Estimates, from a fitted model

For each compound: ML-estimated fundamental gap [eV]; ML-estimated bulk modulus [GPa]; ML-estimated Debye θ [K]
Cu2ZnSn0.39Ge0.61S4: 1.85, 79, 330
Cu₀.₈₉Ge₂.₆P₂As₀.₅ [F4̄3m]: 0.92, 75, 360
SrFeSeO: 1.53, 61, 280
Cs₂TlSbF₆: 3.86, 23.2, 160
KAlS₂: 4.48, 26.9, 260
Na2CdSi2S6: 3.26, 28.3, 250
AlO: 3.61, 127, 660
NaGa₂SiAgS₆: 3.32, 39.7, 270
GaSb0.1P0.9: 1.95, 83, 410
Sm₄GaAlS₉: 2.76, 69, 290
KTe₃Pt₂: 0.89, 31.4, 150
S0.1Se1.9TeZn3: 2.29, 62, 260
HgTe0.9Ge0.1Br: 1.88, 21.5, 120
Mo₀.₇₂W₀.₂₈S₂: 1.99, 54, 300
Mg₂SnP₄Ge: 1.98, 67, 370
BaNi₂S₃: 0.70, 50, 280
ZnSb1.99Nb0.01O6: 3.40, 191, 540
Nb₂.₈₈Ta₀.₁₂Br₈: 0.37, 24.8, 180
TaNb₆Sb₃O₂₅: 3.43, 119, 450
Cs3Bi1.3Sb0.7Br9: 2.42, 13.6, 120
K0.73Cs0.27Cl: 8.21, 17.4, 190
La₄Mn(SbS₅)₂: 1.55, 57, 250
BaSr2Si2S6O: 4.06, 46.6, 280
C₃N₂: 4.59, 24.4, 450